Estimates, from a fitted model

Columns: ML-estimated thermal conductivity λ [W/(m K)]; ML-estimated Debye temperature [K]; ML-estimated bulk modulus B [gigapascals]
AgLaMo2O8 (#88), 1.76, 300, 86
In0.18Yb1.82Ge2O7, 3.89, 430, 141
CuC2Se2O6F6, 1.79, 250, 18.5
H3O5LiSe, 1.27, 330, 23.4
As2OF4, 1.10, 200, 13.5
InPbY, 16.7, 200, 57
Ho1.95Co0.05O3, 6.2, 400, 154
SnAl4S4 (#205), 2.94, 340, 46.5